Rough figures, taken from calculations and perturbed at random.

For the upper bound on the migration barrier (in all three dimensions) of Ni migration by the interstitial mechanism in LiTaO3 (R3c, rhombohedral, charge +2, unpaired electrons: 2), approximate r2SCAN meta-GGA yields 2.20 eV.
When C migration by the interstitial mechanism in InGaAs2 (P-4m2, ordered zinc-blende, charge 0, unpaired electrons: 2) (remark: The search reached its limit of time before it had tried every likely hop, so a lower path is likelier than usual; In r2SCAN, with 0 unpaired electrons, a form that isn't compact lies up to 0.2 eV below the one that the barrier counts from; In r2SCAN, at the highest saddle, a mostly filled level lies 0.22 eV above the host's conduction edge, so with that method's gap the defect may not hold this charge there; In HSE06 the form with 0 unpaired electrons is 0.08 eV lower, and its own barrier is 0.68 eV) is treated with approximate r2SCAN meta-GGA, the upper bound on the migration barrier (in all three dimensions) is 1.72 eV.
Using approximate r2SCAN meta-GGA, we find that the upper bound on the migration barrier (in all three dimensions) for Cu migration by the vacancy mechanism in ZnO (P63mc, wurtzite, on Zn's site, paired with a vacancy of Zn, charge -2, unpaired electrons: 1) is 0.88 eV.
In this work, the upper bound on the migration barrier (in all three dimensions) for N migration by the interstitial mechanism in SnO2 (P42/mnm, rutile, charge +1, unpaired electrons: 2) (remark: If the spin changes on the way, to 0 unpaired electrons, the barrier in r2SCAN could be as low as 1.06 eV; If the spin changes on the way, to 0 unpaired electrons, the barrier in HSE06 could be as low as 1.03 eV) at the approximate r2SCAN meta-GGA level is 2.05 eV.
In the approximate r2SCAN meta-GGA description of In_{i} diffusion in β-Ga2O3 (No. 12, q = +3) (remark: In r2SCAN a form with the displaced host atom further from the guest, or the host further rearranged, lies up to 0.2 eV below the lowest compact form), the upper bound on the migration barrier (within the (1 0 0) plane) is 1.07 eV.
In the approximate r2SCAN meta-GGA description of Fe_{i} diffusion in corundum Al2O3 (No. 167, q = +3, unpaired electrons: 1) (remark: 1 of the search's elastic bands or relaxations gave no result, which could hide a lower path; If the spin changes on the way, to 3 unpaired electrons, the barrier in r2SCAN in the smaller cell could be as low as 3.35 eV; If the spin changes on the way, to 5 unpaired electrons, the barrier in r2SCAN could be as low as 2.87 eV; In HSE06 the form with 5 unpaired electrons is 0.38 eV lower, and its own barrier is 2.80 eV), the upper bound on the migration barrier (in all three dimensions) is 3.75 eV.
Our approximate r2SCAN meta-GGA estimate of the upper bound on the migration barrier (in all three dimensions) for diffusion of beryllium-site gallium via beryllium vacancies in wurtzite BeO (No. 186, q = -1) is about 1.79 eV.
The approximate r2SCAN meta-GGA value of the upper bound on the migration barrier (in all three dimensions) for Mo_{i} diffusion in θ-Al2O3 (No. 12, q = +2, unpaired electrons: 2) is about 2.13 eV.
The upper bound on the migration barrier (in all three dimensions) obtained with approximate r2SCAN meta-GGA for N_{i} diffusion in C54 Si2Ti (No. 70) is 0.8 eV.
We consider In migration by the interstitial mechanism in SnO2 (P42/mnm, rutile, charge +3), for which the approximate r2SCAN meta-GGA upper bound on the migration barrier (in all three dimensions) is 1.24 eV.
Approximate r2SCAN meta-GGA | As migration by the interstitial mechanism in ZrO2 (P21/c, monoclinic, charge -1) | upper bound on the migration barrier (in all three dimensions) | about 2.8 eV
The predicted upper bound on the migration barrier (in all three dimensions) for H_{i} diffusion in rutile O2Sn (No. 136, q = +1), using approximate r2SCAN meta-GGA, is 1.81 eV.
The short answer is that the approximate r2SCAN meta-GGA upper bound on the migration barrier (in all three dimensions) for Co_{i} diffusion in rhombohedral AlLaO3 (No. 167, q = +1) (remark: At the highest saddle the closed shell isn't the lowest electronic state; If the spin changes on the way, to 2 unpaired electrons, the barrier in r2SCAN could be as low as 1.99 eV; If the spin changes on the way, to 2 unpaired electrons, the barrier in HSE06 could be as low as 1.74 eV) is 3.15 eV.
